# Approximate values from a learned model for possibly hypothetical materials (not calculations)

At the ML-DFT (r2SCAN) level, hexagonal intermetallic ScMgGa (space group No. 189) shows an A^U of 0.237.

At the ML-DFT (r2SCAN) level, Th2Sc5HgRu2Pt6 (space group P3m1) shows an A^U of 0.32.

According to ML-r²SCAN+rVV10, monoclinic Zn₅H₄BrICuN (space group No. 14) has an A^U of 1.86.

According to ML-r²SCAN+rVV10, orthorhombic C₁₅H₆PdN₇S (space group No. 31) has an A^U of 5.0.

At the ML-DFT (r2SCAN) level, cubic titanium nickel carbide Ti₆Ni₆C (space group No. 227) shows an A^U of 0.051.

At the ML-DFT (r2SCAN) level, Fe4Ni5Au (space group P4/ncc) shows an A^U of 1.33.

At the ML-DFT (r2SCAN) level, tetragonal intermetallic VCoAl₂ (space group No. 123) shows an A^U of 0.98.

At the ML-DFT (r2SCAN) level, Ag2Cu8V (space group P4/mmm) shows an A^U of 1.84.